# Output of a DFT surrogate for materials that may not exist (not simulated directly)

Task: estimate the ML-r²SCAN+rVV10 result for amorphous As37Hf37Te26 (remark: a learned potential made the glass).
Answer: ΔEf -0.67 eV per atom

Task: estimate the ML-HSE06+SOC result for the Ga0.625In0.375N/Ga0.75Al0.25N heterojunction, strained to GaN (0001) (remark: this method failed a lab check).
Answer: conduction band lineup (Al0.25Ga0.75N measured from In0.375Ga0.625N) 1.24 eV

Task: estimate the ML-DFT-r2SCAN result for Ag2HfO3 (R-3c).
Answer: incompressibility 135 GPa

Q: What does ML-DFT-HSE06 give for Cs2Y3Tl3Ge5Bi2Cl30 (P-6)?
A: The electronic part of the relative permittivity (εel) is 3.42.

Q: What does ML-DFT-PBEsol give for Mg2TiAu3 (P4/mmm)?
A: The incompressibility is 111 GPa.

Q: What does ML-HSEsol give for Cs24Hf11PoSe36 (Cm)?
A: The predicted energy gap is 2.73 eV.

Task: estimate the ML-r²SCAN+rVV10 result for AuRhS2 (R-3m) (temperature: 300).
Answer: κL (avg., isotopically pure, 300 K, r2SCAN-BTE) 32.2 W/mK

Q: What does ML-r²SCAN with HSE06's shift give for a-Zr-In-B-O-N (cation ratio Zr:In:B = 45:38:17, N/(N+O) = 0.62) (remark: a learned potential made the glass; this method failed a lab check)?
A: The predicted Tauc gap is 2.57 eV.

Task: estimate the ML-r²SCAN+rVV10 with HSE06 band edges result for an iodine substitutional on sulfur (I_S) in ordered BaSe0.5S0.5 (R-3m) (at the defect's most favorable μ limit) (remark: further charges may be stable).
Answer: ΔHf (EF = E_VBM + Eg/2) -1.04 eV

Q: What does ML-r²SCAN+U+rVV10 give for BaBi2Co2O8 (R-3)?
A: The predicted energy gap is 0.66 eV.

Task: estimate the ML model of a dielectric-dependent hybrid+SOC result for the PbTiO3/Ca0.5Pb0.5Hf0.25Ge0.75O3 heterojunction, strained to SrTiO3 (001) (remark: this method failed a lab check).
Answer: valence band lineup (PbTiO3 measured from Ca0.5Pb0.5Hf0.25Ge0.75O3) 0.13 eV

Task: estimate the ML-r²SCAN+rVV10 result for a-Sn–Te (24 at.% Sn and 76 at.% Te) (remark: a learned potential made the glass).
Answer: tensile modulus 22.5 GPa